Calculated results with some random noise added

A sulfur dopant on an oxygen site complexed with a magnesium dopant on a zinc site (S$_\text{O}$–Mg$_\text{Zn}$) in wurtzite ZnO was studied in approximate DFT-HSE06, where its transition level below conduction band (+2/0) equals 2.71 eV.
An aluminum dopant on a germanium site complexed with an aluminum dopant on a germanium site (Al$_\text{Ge}$–Al$_\text{Ge}$) in α-quartz GeO$_{2}$ [P3$_{1}$21, no. 152] was studied in approximate DFT-HSE06, where its transition level below conduction band (-1/-2) equals 2.52 eV.
Within approximate DFT-HSE06, a tin dopant on a gallium site complexed with a carbon dopant on an oxygen site (Sn$_\text{Ga}$–C$_\text{O}$) in monoclinic Ga$_{2}$O$_{3}$ (remark: C_O–Sn_Ga(+5) may not be converged) is found to have a transition level below conduction band (+5/+1) of 1.85 eV.
An oxygen–hafnium divacancy (V$_\text{O}$–V$_\text{Hf}$) in ordered Hf$_{0.5}$Zr$_{0.5}$O$_{2}$ [Pc, no. 7] (an ordered alloy) was studied in approximate DFT-HSE06 (remark: v_Hf–v_O(-4) may not be converged; v_Hf–v_O(-6) may not be converged), where its transition level below conduction band (-4/-6) equals -0.01 eV.